{"formula": "C0.68W0.32 glass (2.861 g/cm3)", "xc": "ML-r2SCAN+rVV10", "remark": "a learned potential made the glass", "Young's modulus [GPa]": 468}
{"formula": "Sn0.69Mg0.31O1.69 glass", "xc": "ML-r2SCAN+rVV10", "remark": "a learned potential made the glass", "Young's modulus [GPa]": 130}
{"formula": "Hf0.53Mg0.39Ta0.08O1.65 glass", "xc": "ML-r2SCAN+rVV10", "remark": "a learned potential made the glass", "Young's modulus [GPa]": 139}
{"formula": "NbPOx glass (Nb:P = 77:23)", "xc": "ML-r2SCAN+rVV10", "remark": "a learned potential made the glass", "Young's modulus [GPa]": 59}
{"formula": "Ti0.73Zr0.27Ox glass", "xc": "ML-r2SCAN+rVV10", "remark": "a learned potential made the glass", "Young's modulus [GPa]": 129}
{"formula": "amorphous W82N12Hf6", "xc": "ML-DFT-r2SCAN", "remark": "a learned potential made the glass; the modulus is about 15% above a fully relaxed glass's", "Young's modulus [GPa]": 225}
{"formula": "tellurium lanthanum oxynitride glass (Te0.74La0.26O0.643N0.818)", "xc": "ML-r2SCAN+rVV10", "remark": "a learned potential made the glass", "Young's modulus [GPa]": 41}
{"formula": "Si0.56B0.37Al0.07O1.78 glass", "xc": "ML-r2SCAN+rVV10", "remark": "a learned potential made the glass", "Young's modulus [GPa]": 48}
{"formula": "S0.59Ga0.26Ge0.15 glass", "xc": "ML-r2SCAN+rVV10", "remark": "a learned potential made the glass", "Young's modulus [GPa]": 36}
{"formula": "Lu0.88Si0.07Y0.05O1.53 glass", "xc": "ML-r2SCAN+rVV10", "remark": "a learned potential made the glass", "Young's modulus [GPa]": 117}
{"formula": "amorphous Cu84Ge16 oxynitride with 48% N", "xc": "ML-r2SCAN+rVV10", "remark": "a learned potential made the glass", "Young's modulus [GPa]": 74}
{"formula": "boron tungsten oxynitride glass (B0.62W0.38O1.405N0.444)", "xc": "ML-r2SCAN+rVV10", "remark": "a learned potential made the glass", "Young's modulus [GPa]": 59}
{"formula": "amorphous Nb62Ta27Ti11 oxide", "xc": "ML-r2SCAN+rVV10", "remark": "a learned potential made the glass", "Young's modulus [GPa]": 75}
{"formula": "N0.61B0.39 glass", "xc": "ML-DFT-r2SCAN", "remark": "a learned potential made the glass; the modulus is about 15% above a fully relaxed glass's", "Young's modulus [GPa]": 163}
{"formula": "Te0.58Se0.38Ge0.04 glass", "xc": "ML-r2SCAN+rVV10", "remark": "a learned potential made the glass", "Young's modulus [GPa]": 17}
{"formula": "Zr0.61Sn0.39Ox glass", "xc": "ML-r2SCAN+rVV10", "remark": "a learned potential made the glass", "Young's modulus [GPa]": 133}